# Values estimated by a neural network for real and hypothetical materials

* amorphous Sr27Ca23O50: ML-r²SCAN+rVV10 (remark: a learned potential made the glass) Young's modulus 56 GPa